Machine-learning estimates for possibly hypothetical materials (not calculations)

Within ML-r2SCAN+rVV10, ClH5O2S2Si4 [#19] is found to have a hole mass of 4.0 m_e. C8H24Cl6N2Re [#225] was studied in ML-r2SCAN+rVV10, where its hole mass equals 18.1 m_e.